Surrogate-model predictions

CdBr2(0001) [4H polytype]/ZrSiO4(100) junction by estimated r²SCAN+rVV10 -> work of separation W_sep 0.24 J m-2
hexagonal Co(10-11)/NbAs(001) junction by estimated r²SCAN+rVV10 -> work of separation W_sep 4.45 J m-2
Fe2B(101)/V3Ge(111) junction by estimated r²SCAN+rVV10 -> work of separation W_sep 4.51 J m-2
Ti3InN(100)/NiSb(10-11) junction by estimated r²SCAN+rVV10 -> work of separation W_sep 3.18 J m-2